Q: What is the ML-estimated energy gap of Ba3ScS4Br?
A: 3.3 electron volts.

Q: What is the ML-estimated energy gap of KInS0.05Te1.99?
A: 1.9 electron volts.

Q: What is the ML-estimated energy gap of silver cadmium iodide?
A: 3.1 electron volts.

Q: What is the ML-estimated energy gap of NdCuOSe?
A: 2.3 electron volts.

Q: What is the ML-estimated energy gap of Zn0.75Ca0.25Cu3Ti4O12?
A: 1.7 electron volts.

Q: What is the ML-estimated energy gap of Al1.6Ga0.4Te3?
A: 1.6 electron volts.

Q: What is the ML-estimated energy gap of Er1.95Yb0.05S3?
A: 2.7 electron volts.

Q: What is the ML-estimated energy gap of AgGdSe3?
A: 1.5 electron volts.

Q: What is the ML-estimated energy gap of NiSb2MoO7?
A: 2.9 electron volts.

Q: What is the ML-estimated energy gap of SrFe2Se4?
A: 0.9 electron volts.

Q: What is the ML-estimated energy gap of Na2Zn0.01B28.99?
A: 0.16 electron volts.

Q: What is the ML-estimated energy gap of In1.01Cu0.22Se2.78?
A: 0.78 electron volts.